ML estimates for known or invented materials (not first-principles results).

Calculations on GeSiSe4 (P2_1/c, No. 14) with ML-r2SCAN yield a volume of 28.4 Å³ per atom.
With ML-r²SCAN+U, we obtain for Pt7Cr4V9Al7O37 (P2_12_12_1, No. 19) a volume of 10.5 Å³ per atom.
With ML-HSE06, we obtain for NiTi16Sr15O48 (Cm, No. 8) a volume of 11.8 Å³ per atom.
With ML-HSE06+D3, we obtain for Tl3Ce3US8 (R3m) a volume of 27.9 Å³ per atom.
Calculations on Ni7Ga2Al2Ti5Rb (Pm, No. 6) with ML-r²SCAN+rVV10 yield a volume of 15.8 Å³ per atom.
With ML-r2SCAN, we obtain for MoSr4O5 (P-1, No. 2) a volume of 16.1 Å³ per atom.
Calculations on Co12Ti3TaC2 (P3m1, No. 156) with ML-r2SCAN yield a volume of 11.2 Å³ per atom.
Calculations on Zn14MgCa2Ba5 (Pmmm, No. 47) with ML-r2SCAN yield a volume of 26.2 Å³ per atom.
Calculations on LiCa3La3Mg6Zn8Te6 (P4/nmm) with ML-PBEsol yield a volume of 23.8 Å³ per atom.
Calculations on Y3NiNb2 (Pnma) with ML-r2SCAN yield a volume of 23.6 Å³ per atom.
With ML-r2SCAN, we obtain for Mo4As3P6Os8 (Pmm2, No. 25) a volume of 15.0 Å³ per atom.
With ML-r2SCAN, we obtain for Na2Cr2O7 (sodium dichromate(VI)) (P-1, No. 2) a volume of 13.8 Å³ per atom.
With ML-r²SCAN+rVV10, we obtain for C8H7BrFNO (Cc, No. 9) a volume of 10.5 Å³ per atom.
With ML-r²SCAN0, we obtain for Mg7Ca25O32 (Fmmm, No. 69) a volume of 12.9 Å³ per atom.
Calculations on AlCuAs2 (P-42_1m, No. 113) with ML-r2SCAN yield a volume of 20.2 Å³ per atom.
With ML-r2SCAN, we obtain for Mg3SiO5 (C2/m) a volume of 10.25 Å³ per atom.
With ML-r²SCAN+rVV10, we obtain for Gd6Po3S2O4 (Pbca, No. 61) a volume of 22.9 Å³ per atom.
With ML-r2SCAN, we obtain for ZnCu3Ni6 (Cm, No. 8) a volume of 11.0 Å³ per atom.
With ML-r2SCAN, we obtain for Nb2Zn4RhAu (P4mm) a volume of 15.0 Å³ per atom.
Calculations on BaSe2I3Cl3 (P2_1/m, No. 11) with ML-r²SCAN+rVV10 yield a volume of 33.6 Å³ per atom.
With ML-r²SCAN+rVV10, we obtain for Cu3Co2O6 (R-3c) a volume of 9.50 Å³ per atom.
Calculations on ScAuTbS3 (Cmcm, No. 63) with ML-r2SCAN yield a volume of 20.6 Å³ per atom.
Calculations on Sc5Ge2Bi (I4/mcm) with ML-r2SCAN yield a volume of 21.9 Å³ per atom.
With ML-r²SCAN+rVV10, we obtain for LaErH4S4Br2 (P-1) a volume of 21.0 Å³ per atom.